Estimates, from a fitted model

For each compound: ML-estimated Young's modulus [GPa]; ML-estimated highest phonon frequency [cm⁻¹]
Ti2Nb3O2N3 is 360, 645
Fe3O5 is 230, 649
Cr0.9Fe0.1N0.97 is 380, 629
Ti2SiSn is 160, 418
barium manganese platinum oxide (Ba6Mn2PtO12) is 120, 642
Sc-Ho compound Sc1.1Ho1.9 is 68, 174
erbium iron bromide (ErFe3Br9) is 23, 259
ZrW3SO11 is 76, 1061
Li3V5H24O26 is 39, 2799
HfCr0.2Al1.8 is 190, 400
iron cobalt molybdenum boride (Fe0.12Co1.88MoB4) is 410, 833
Co3.04Si0.528Al0.352Ta0.08 is 200, 382
ScNbV is 79, 290
TeTiO4 is 100, 875
Ce2GeN is 120, 395
Co0.8Pt1.2 is 250, 230
lutetium zirconium oxide (Lu2Zr2O7) is 240, 801
HoGeO is 130, 502
Re-Os compound Re0.03Os0.97 [P6_3/mmc, no. 194] is 650, 225
yttrium germanide (Y2Ge) is 110, 207
B4CaRbRh4 [P4/mmm, no. 123] is 130, 769
K4LaVSi4O14 is 80, 1082
Sr3V2H2N is 69, 1026
cerium zinc silicide (Ce2Zn6Si3) is 140, 343